Surrogate-model predictions

MoSi-ended A15-type Mo₃Si(001) covered by Pb(111) was studied in ML-estimated r2SCAN+rVV10 (remark: this method has passed no lab check, and failed one on pairs that react), where its ideal work of separation equals 1.8 J/m^2. the cubic Fe(100)/orthorhombic GeAsSe(001) interface was studied in ML-estimated r2SCAN+rVV10 (remark: this method failed a lab check: work of separation), where its ideal work of separation equals 1.7 J/m^2. the cubic ZrRh₃(110)/tetragonal TiAl₃(112) interface was studied in ML-estimated r2SCAN+rVV10, where its ideal work of separation equals 4.59 J/m^2. N-ended ε-Fe2N-type Ta₂N(0001) covered by Sr(111) was studied in ML-estimated r2SCAN+rVV10 (remark: this method has passed no lab check, and failed one on pairs that react), where its ideal work of separation equals 2.33 J/m^2. the tetragonal Na₂HgO₂(110)/cubic RuSi(110) interface was studied in ML-estimated r2SCAN+rVV10, where its ideal work of separation equals 2.22 J/m^2. Within ML-estimated r2SCAN+rVV10, P-6m2 NbN(10-11) on P4/mmm PdHg(110) is found to have an ideal work of separation of 2.94 J/m^2. Within ML-estimated r2SCAN+rVV10, the face-centered cubic Pd(110)/cubic TaIr₃(111) interface is found to have an ideal work of separation of 4.19 J/m^2. the cubic SrZrO₃(100)/cubic ScPtSb(100) interface was studied in ML-estimated r2SCAN+rVV10, where its ideal work of separation equals 1.31 J/m^2. Within ML-estimated r2SCAN+rVV10, the tetragonal Mo₂B(001)/tetragonal BiOI(001) interface (remark: this method failed a lab check: work of separation) is found to have an ideal work of separation of 1.08 J/m^2. the cubic K₂PtCl₆(100)/cubic MgTe₂(100) interface was studied in ML-estimated r2SCAN+rVV10, where its ideal work of separation equals 0.32 J/m^2. Fm-3m NaF(100) on I4/mmm Ca4P2O(001) was studied in ML-estimated r2SCAN+rVV10, where its ideal work of separation equals 0.66 J/m^2. Within ML-estimated r2SCAN+rVV10, Pnma TiB(101) on Im-3m Na(110) is found to have an ideal work of separation of 1.42 J/m^2.